Surrogate-model predictions

compound  method  remark  result
C2/m Ga4GeO8(20-1) on Fm-3m KH(100)  ML-estimated r2SCAN+rVV10  -  work of separation per unit area 0.6 J/m2
trigonal SnSe<sub>2</sub>(0001) covered by orthorhombic HfTe<sub>5</sub>(010)  ML-estimated r2SCAN+rVV10  this method failed a lab check: work of separation  work of separation per unit area 0.2 J/m2
anti-ThCr2Si2-type Gd<sub>2</sub>BiO<sub>2</sub>(001) covered by β-Mo<sub>2</sub>N(001)  ML-estimated r2SCAN+rVV10  -  work of separation per unit area 2.7 J/m2
orthorhombic FeAl<sub>3</sub>Si<sub>2</sub>(110) covered by B2 HoRh(111)  ML-estimated r2SCAN+rVV10  -  work of separation per unit area 3.7 J/m2
cubic Cu<sub>3</sub>Au(110) covered by fcc Pd(111)  ML-estimated r2SCAN+rVV10  -  work of separation per unit area 3.3 J/m2
Ag(001) on Sr2TiO4(001) (K2NiF4 structure)  ML-estimated r2SCAN+rVV10  this method failed a lab check: a work of adhesion's change between two substrates  interface separation energy 0.7 J/m2
cubic MgSe<sub>2</sub>(110) covered by trigonal SnSe<sub>2</sub>(0001)  ML-estimated r2SCAN+rVV10  -  work of separation per unit area 0.2 J/m2
fcc Pt(111) covered by rock-salt TbAs(100)  ML-estimated r2SCAN+rVV10  -  work of separation per unit area 2.9 J/m2
interface between La(001) and Hf-terminated orthorhombic perovskite-structured SrHfO<sub>3</sub>(010)  ML-estimated r2SCAN+rVV10  this method failed a lab check: a work of adhesion's change between two substrates  interface separation energy 1.6 J/m2
C15 ScNi<sub>2</sub>(110) covered by cubic Mo<sub>3</sub>Ga(110)  ML-estimated r2SCAN+rVV10  -  work of separation per unit area 5.7 J/m2
antiperovskite Ti<sub>3</sub>InN(100) covered by hexagonal Cr<sub>2</sub>AlC(10-10)  ML-estimated r2SCAN+rVV10  -  work of separation per unit area 2.7 J/m2
interface between Au(111) and wolframite-structured ZnWO<sub>4</sub>(010)  ML-estimated r2SCAN+rVV10  this method failed a lab check: a work of adhesion's change between two substrates  interface separation energy 0.5 J/m2
interface between Li(110) and TiSi<sub>2</sub>(111) (C49 type)  ML-estimated r2SCAN+rVV10  this method has passed no lab check, and failed one on pairs that react  interface separation energy 1.9 J/m2
cubic CoGa(110) covered by cubic La(111)  ML-estimated r2SCAN+rVV10  -  work of separation per unit area 2.8 J/m2
Fm-3m Co(100) on R-3m Ba3Nb2O8(01-12)  ML-estimated r2SCAN+rVV10  this method failed a lab check: work of separation  work of separation per unit area 0.7 J/m2
hexagonal Zn(0001) covered by α-Ti<sub>2</sub>Se(100)  ML-estimated r2SCAN+rVV10  -  work of separation per unit area 2.3 J/m2